Neural-network predictions:

We ran ML-r2SCAN meta-GGA on the hexagonal NaO2Ta(10-12) surface in P63/mmc and found that its surface formation energy is 1.69 J/m2.
When amorphous Sr44Y29Si27 oxynitride with 32% N is calculated with ML-r2SCAN meta-GGA (remark: a learned potential made the glass), the formation energy is -2.58 eV atom⁻¹.
When the diamond(111)–ScNiGa2 interface is calculated with ML-r2SCAN with HSE06 band edges (remark: this method failed a lab check), the Schottky barrier to the conduction band is 4.05 eV.
We ran ML-r2SCAN+rVV10 on orthorhombic O4PoTi in P21212 and found that its E_form is -2.25 eV atom⁻¹.
When P42/mnm V8N(110) on Cmc21 Si2N2O(010) is calculated with ML-r2SCAN+rVV10 (remark: this method failed a lab check), the work of separation W_sep is 3.53 J/m2.
We ran ML-r2SCAN meta-GGA on Pu5AsS4 in I4/m and found that its E_form is -2.00 eV atom⁻¹.
When Sc6Ga9Cu3Si6Ni2 in Fmmm is calculated with ML-r2SCAN meta-GGA, the Drude plasma frequency is 3.08 eV.
We ran ML-HSE06 hybrid DFT on non-crystalline (Al2O3)0.336(MgO)0.394(La2O3)0.124(SiO2)0.146 (remark: a learned potential made the glass) and found that its estimated E_gap (incl. tail states) is 5.19 eV.
We ran ML-r2SCAN meta-GGA on tetragonal Sc5Te4Zn in I4/m and found that its intraband plasma energy at the r2SCAN level is 2.26 eV.
We ran ML-r2SCAN+U on tetragonal AuBi2CuO4 in P-4 (for T = 300 K) and found that its lattice contribution to thermal conductivity in the isotopically pure limit is 1.80 W/m-K.
When ZnTe2 in Pnnm is calculated with ML-r2SCANh, the E_form is -0.26 eV atom⁻¹.
When yttrium incorporated on the cadmium sublattice in orthorhombic CdS10Se2Si4Sr in Pmma (in the growth environment that most promotes this defect) is calculated with ML-r2SCAN+rVV10 with HSE06 band edges (remark: further charges may be stable), the ΔHf (EF = E_VBM + Eg/2) is 1.38 eV.